Estimates for ideal, clean interfaces

compound, functional, remark, ideal work of separation [J/m²]
SrMg₂Sb₂(0001) [P-3m1]/CdS(0001)B [P6₃mc], ML-r2SCAN+rVV10, -, 1.02
Nb₂O₅(100) covered by Pt₃Sn(111), ML-r2SCAN+rVV10, this method failed a lab check: a work of adhesion's change between two substrates, 0.93
P63/mmc Tc(10-11) on Cmcm NiB(010), ML-r2SCAN+rVV10, -, 4.28
SrSe(100) [Fm-3m]/CuPN₂(101) [I-42d], ML-r2SCAN+rVV10, -, 1.63
Ce(111) on Si-ended Mo5Si3(110) (W5Si3 structure), ML-r2SCAN+rVV10, "this method has passed no lab check, and failed one on pairs that react", 3.08
PtAs₂(110) [Pa-3]/Ca₃BiN(110) [Pm-3m], ML-r2SCAN+rVV10, -, 1.15
Ca₂Pt₃O₈(0001) [R-3m]/InNbO₄(010) [P2/c], ML-r2SCAN+rVV10, -, 0.83
RuAl(110) [Pm-3m]/SrMg(110) [Pm-3m], ML-r2SCAN+rVV10, -, 2.4
NiSi(111) [Pnma]/La(110) [Fm-3m], ML-r2SCAN+rVV10, -, 2.92
TbHg(110) [Pm-3m]/NiGe(001) [Pnma], ML-r2SCAN+rVV10, -, 2.47
LaSF(001) [P4/nmm]/SmSF(001) [P4/nmm], ML-r2SCAN+rVV10, -, 1.17
V₂O₅(001) [P2₁/m]/ZrS₂(0001) [P-3m1], ML-r2SCAN+rVV10, -, 0.21